Approximate values from a learned model for materials that may not exist.

ML-r2SCAN+rVV10, without spin-orbit coupling, over all directions run on CaGa2Si2As2 (R-3m, rhombohedral) finished: mean electron effective mass = 0.30 m_e
ML-r2SCAN+rVV10 run on TlMn2H3PO3·H2O (Pmn21, orthorhombic) finished: mean electron effective mass = 1.20 m_e